Values estimated by a neural network for real and hypothetical materials.

Calculations on Ge4Ru4Th3 (space group P4/mmm) with ML-r2SCAN yield a bulk resistivity at room temperature of 51 μΩ·cm.
With ML-r2SCAN+rVV10, we obtain for the (001) surface of Be4As2S (space group P42/nmc) (from the bulk band edges) an ionization potential of 4.80 eV.
With ML-r2SCAN, we obtain for LaO3P (space group Pna21) (remark: without LO-TO splitting) an ω_max(Γ) of 969 1/cm.
With ML-r2SCAN, we obtain for BrCaNYb (space group R3m) an estimated bandgap energy of 0.07 eV.
With ML-r2SCAN, we obtain for BaI2NiO2Pb (space group Cm) an effective mass of electrons of 3.0 m_0.
Calculations on GaGeLiO6Pb (space group P1) with ML-r2SCAN yield a high-frequency relative permittivity of 4.26.
Calculations on the (100) surface of Ba3ThS7 (space group Imm2) with ML-r2SCAN+rVV10 yield an ionization potential of 4.62 eV.
Calculations on calcium zinc oxysulfide (CaZnOS) (space group Cmcm) with ML-r2SCAN+rVV10 yield a bulk modulus B of 82 GPa.
With ML-r2SCAN, we obtain for a crystalline V3AlN4/a-HfO2 gate stack (remark: a learned potential made the glass; this method failed a lab check) an effective work function of 3.83 eV.
Calculations on AlBiMoO6 (space group Pna21) with ML-DD-r2SCANH with spin-orbit coupling yield an estimated bandgap energy of 3.35 eV.
With ML-r2SCAN+rVV10, we obtain for Fd-3m YRh2(110) on R3m InSe(0001) (remark: this method failed a lab check) an ideal work of separation of 1.47 J m⁻².
With ML-HSE06, we obtain for Ba3Mn2O12SrTe2 (space group Cmm2) a high-frequency relative permittivity of 4.05.